Surrogate-model predictions

Task: estimate the ML-predicted r2SCAN+rVV10 result for TiAl-terminated antiperovskite-type Ti₃AlN (001) covered by iron (110) (remark: this method has passed no lab check, and failed one on pairs that react).
Answer: work of separation 3.71 J/m²

Q: What does ML-predicted r2SCAN+rVV10 give for strontium titanate (100) covered by Cr₅B₃ (101) (remark: this method failed a lab check: work of separation)?
A: The work of separation is 2.88 J/m².

Task: estimate the ML-predicted r2SCAN+rVV10 result for Cmcm ZrTe5(021) on Fm-3m Au(111).
Answer: work of separation 0.82 J/m²

Q: What does ML-predicted r2SCAN+rVV10 give for P63/mmc Ti3AlC2(0001) on Pm-3m K3OI(100) (remark: this method failed a lab check: work of separation)?
A: The work of separation is 2.32 J/m².

Task: estimate the ML-predicted r2SCAN+rVV10 result for PtTe (0001) covered by copper germanide (100).
Answer: work of separation 1.08 J/m²

Task: estimate the ML-predicted r2SCAN+rVV10 result for manganese dioxide (110) covered by Ti₃InN (100) (remark: this method failed a lab check: work of separation).
Answer: work of separation 4.02 J/m²

Q: What does ML-predicted r2SCAN+rVV10 give for triiron aluminide (110) covered by tetrapalladium sulfide (100)?
A: The work of separation is 4.06 J/m².

Task: estimate the ML-predicted r2SCAN+rVV10 result for magnesium germanium phosphide (110) covered by Cu₆Sn₅ (110) (remark: this method failed a lab check: work of separation).
Answer: work of separation 1.41 J/m²